Surrogate-model predictions

| formula | symmetry | case | functional | remark | result |
|---|---|---|---|---|---|
| alpha-Al₂O₃ | - | Mg–Re defect pair (Mg_Al–Re_Al) | ML-HSE06 | - | complex binding energy (positive if bound) for Fermi level at the conduction band minimum -0.74 eV |
| SiC | F-43m | N migration by the vacancy mechanism, 3C, on C's site, paired with a vacancy of C, charge +3 | ML-estimated r²SCAN | - | migration barrier 4.71 eV |
| monoclinic HfO₂ | - | Fe–Lu defect pair (Fe_Hf–Lu_Hf) | surrogate HSE06 | - | complex binding energy (positive if bound) for Fermi level in the middle of the gap -0.14 eV |
| tetragonal O₂Zr | P4₂/nmc | interstitial Sb diffusion, -1 charge state | ML-predicted HSE06 | - | migration barrier 0.92 eV |
| wurtzite AlN | P6₃mc | Nb–Sc defect pair (Nb_Al–Sc_Al) | estimated HSE06 | shallow levels aren't counted | (0/+1) charge transition level below the CBM 1.84 eV |
| HfO₄Zr | Pc | Al–Ca defect pair (Al_Hf–Ca_Hf), compositionally ordered alloy | ML-predicted HSE06 | shallow levels aren't counted | (-1/0) charge transition level above the VBM 1.05 eV |
| CdTe | F-43m | Bi migration by the interstitial mechanism, zinc-blende, charge +3 | surrogate r²SCAN | - | migration barrier 1.15 eV |
| TeZn | F4̄3m | S–H defect pair (S_Te–Hᵢ) | ML-estimated HSE06 | - | complex binding energy (positive if bound) for (S_Te–Hᵢ)⁻¹ from S_Te⁰ + Hᵢ⁻¹ 0.47 eV |
| GaInO₄Zn | P2/m | Hf–Mn defect pair (Hf_In–Mn_Zn), compositionally ordered alloy | ML-HSE06 | shallow levels aren't counted | (+1/+2) charge transition level above the VBM 0.94 eV |